Formula, Space group, Functional, Electronic permittivity
SnRhCl6, No. 148, ML-HSE, 4.13
MgZn3Te4, No. 215, ML-HSEsol, 6.77